# Predictions of a model fitted to DFT for known or invented materials (not first-principles results)

Calculations on Hf2Ta2CdO10 (space group P-1) with ML-r²SCANh, of the electrons alone, at long wavelengths yield a n of 2.13.
Calculations on Bi3 Ca1 Mg2 O15 Ta3 (space group Cm, #8) with ML-hybrid DFT (HSE06) yield a n of 2.14.
With ML-hybrid DFT (HSE06), we obtain for Mo3 O12 Rb2 Zr1 (space group C2/c, #15) a n of 1.77.
Calculations on Ga4 Sn1 Te8 (space group Pca2_1, #29) with ML-hybrid DFT (HSE06) yield a n of 3.07.
With ML-hybrid DFT (HSE06), we obtain for Ba4 Mg1 O15 Ti5 (space group P4/mmm, #123) a n of 2.31.
With ML-r²SCANh, of the electrons alone, at long wavelengths, we obtain for Ac2 In2 O18 W5 (space group R-3c, #167) a n of 2.21.
With ML-r²SCAN+U and HSE06, we obtain for Ir1 O12 Sr4 Zr3 (space group P4/m, #83) a n of 2.13.
Calculations on NaGaW2O8 (space group C2/c) with ML-hybrid DFT (HSE06) yield a n of 1.86.
Calculations on NbTeO5 (space group P1) with ML-hybrid DFT (HSE06) yield a n of 2.21.
Calculations on Mg1 O4 Rh2 (space group Fd-3m, #227) with ML-DFT (r2SCAN) yield a n of 2.47.
Calculations on HgSiSe (space group P3m1) with ML-hybrid DFT (HSE06) yield a n of 3.18.
Calculations on ordered BeCd0.5Hg0.5Se2 (space group Cmcm, #63) with ML-hybrid DFT (HSE06) yield a n of 2.59.